ML-r2SCAN with hybrid band edges predicts that Y0.7Sm0.3O1.5 on a GaN substrate (remark: a learned potential made the glass; this method failed a lab check; 4f levels left out) has a conduction band offset (CBO, the insulator relative to the semiconductor) of 1.31 eV.